Within ML-DFT (r2SCAN), the (11-20) surface of SrBi2O3(TeO3) [R3] is found to have an ionisation energy of 5.22 eV.
Na3Au5S4 [R-3m] was studied in ML-r2SCAN+rVV10, where its electron effective mass equals 0.41 m_e.
Within ML-r2SCAN+rVV10, amorphous Si55Ge25B20 oxide (remark: a learned potential made the glass) is found to have a density (d) of 2.54 g/cm³.
a Ti$_3$AlN (111)/Zr (0001) stack was studied in ML-r2SCAN+rVV10 (remark: this method failed a lab check), where its work per unit area to separate the interface into two free surfaces equals 4.33 J m⁻².
Within an ML model of the study of adsorption in HSE06+D4 (starting from r2SCAN's structures), the (100) TiHfSc$_4$N$_6$ surface [C2/m, no. 12] is found to have a Cl* adsorption energy ΔE$_{ads}$ (hybrid DFT, HSE06+D4) of -2.11 eV.
Within ML-RPBE, the (10$\bar{1}$0) RuNb$_3$Ti$_2$ surface [P6$_3$/mmc, no. 194] is found to have an E$_{ad}$ of H using RPBE of -0.99 eV.
Within ML-r2SCAN+rVV10, GdLaH$_2$Cl$_4$ [P$\bar{6}$m2, no. 187] is found to have a bulk elastic modulus of 28.4 GPa.
Within ML-DFT (r2SCAN), Al$_3$Ga$_4$InSr$_2$ [P$\bar{4}$m2, no. 115] is found to have a plasma frequency of 4.29 eV.
an InGaP$_2$ (100) [zincblende (110)]/cubic CdSe (100) stack was studied in ML-r2SCAN+rVV10 (remark: this method failed a lab check), where its work per unit area to separate the interface into two free surfaces equals 0.77 J m⁻².
Within ML-r2SCAN+rVV10, C$_4$H$_9$N$_7$ [P2$_1$/m, no. 11] is found to have an electron effective mass of 4.6 m_e.
Within ML-r2SCAN+rVV10, a Cu$_2$ZnSiTe$_4$ (001)/In$_2$Ge$_2$O$_7$ (010) stack (remark: this method failed a lab check) is found to have a work per unit area to separate the interface into two free surfaces of 0.97 J m⁻².
the NaTa$_{0.75}$Sb$_{0.25}$O$_3$/Ba$_{0.5}$Sr$_{0.5}$TiO$_3$ heterojunction, strained to NdGaO$_3$ (001) was studied in an ML model of a dielectric-dependent hybrid with spin–orbit coupling (remark: this method failed a lab check), where its valence-band offset (NaTa$_{0.75}$Sb$_{0.25}$O$_3$ minus Ba$_{0.5}$Sr$_{0.5}$TiO$_3$) equals -0.94 eV.
Al$_4$LuB$_3$Te$_4$O$_8$ [P$\bar{1}$, no. 2] was studied in ML-hybrid DFT (HSE06), where its optical dielectric constant equals 4.49.
In$_{11}$Sc$_5$S$_{20}$N [I4/m, no. 87] was studied in ML-DFT (r2SCAN), where its room-temperature resistivity equals 119 uOhm cm.
amorphous Si64P21Fe15 oxide was studied in ML-r2SCAN+rVV10 (remark: a learned potential made the glass), where its density (d) equals 2.54 g/cm³.
GaAs (110) with an AlSb (111)A overlayer, lattice match 3 was studied in ML-r2SCAN+rVV10 with HSE06 band edges, where its valence-band offset (AlSb minus GaAs) equals 0.03 eV.
Zn$_2$Ge$_3$Ru$_{11}$O$_{54}$ [Cmcm, no. 63] was studied in ML-hybrid DFT (HSE06), where its estimated bandgap equals 2.31 eV.
the CuZn (110)/rhombohedral perovskite-type LaAlO$_3$ (11$\bar{2}$0) interface was studied in ML-r2SCAN+rVV10 with HSE06 band edges, where its Φ$_{Bn}$ equals 1.59 eV.
Within ML-DFT (r2SCAN), CaAgAl6 [P21/m] is found to have an average linear thermal expansivity at T = 300 K of 15.2 ppm/°C.
Within ML-r2SCAN+rVV10 with HSE06 band edges, SiB$_3$ (010) with an AlN (10$\bar{1}$0) overlayer is found to have a valence-band offset (AlN minus SiB$_3$) of -1.90 eV.
Within ML-DFT (r2SCAN), the (10$\bar{1}$0) IrTi$_2$Ge$_3$ surface [P6$_3$/mmc, no. 194] is found to have a specific surface energy of 1.18 J m⁻².
Within ML-DFT (r2SCAN), the (122) NbAg$_5$S$_4$Cl$_2$ surface [Amm2, no. 38] (from the bulk band edges) is found to have an ionisation energy of 6.05 eV.
The (21-31) surface of LaPd5 [P6/mmm] was studied in ML-DFT (r2SCAN), where its workfunction equals 4.21 eV.
Within ML-r2SCAN+rVV10 with HSE06 band edges, a TaRu (101)/trigonal SiO$_2$ (01$\bar{1}$1) Schottky contact (remark: this method failed a lab check) is found to have a Φ$_{Bn}$ of 3.00 eV.